Machine-learning estimates, not calculations

Compound	Symmetry	Case	Method	E$_{b}$ (energy released on pairing) for Be$_{Al}$[−] + Zr$_{Al}$[+] ⇌ (Be$_{Al}$-Zr$_{Al}$)[0] [eV]
α-Al2O3	R-3c	Be on Al's site next to Zr on Al's site	surrogate HSE06	0.81